Learned estimates of DFT results for possibly hypothetical materials (not calculations):

Formula	Space group	Functional	T_D [K]
Rh2Zn11Y2La3Ca3	P-6m2	ML-r2SCAN	241
In2SnWO8	Cmmm	ML-r2SCAN	480